# Machine-learning estimates for possibly hypothetical materials (not calculations)

- LaNiIn (Pnma): ML-DFT (PBEsol) shear modulus 25.5 GPa
- Sr₅La₂Pd₁₇ (P3̄m1): ML-r2SCAN meta-GGA shear modulus 32.6 GPa
- ScCu4As2 (P42/mnm): ML-r2SCAN meta-GGA shear modulus 44.6 GPa
- B₁₆S₁₇O₇ (Pm): ML-r2SCAN meta-GGA shear modulus 18.8 GPa
- SmNi₂Si₂ (I4/mmm): ML-r2SCAN meta-GGA shear modulus 78 GPa
- CsCuSnSe₃ (P312): ML-r²SCAN+rVV10 shear modulus 11.7 GPa
- Zr3Ni12In (P-4m2): ML-r2SCAN meta-GGA shear modulus 86 GPa
- Zn₂SiGeSb₂As₂ (P2₁): ML-r2SCAN meta-GGA shear modulus 38.2 GPa
- SrCaPt (R3m): ML-r2SCAN meta-GGA shear modulus 12.4 GPa
- BaRh₄As₂ (P4₂/mnm): ML-r2SCAN meta-GGA shear modulus 55 GPa
- Pb₂SiAs (P3̄m1): ML-r2SCAN meta-GGA shear modulus 18.0 GPa
- Sr₃Pt₄Si₂ (C2/m): ML-r2SCAN meta-GGA shear modulus 26.9 GPa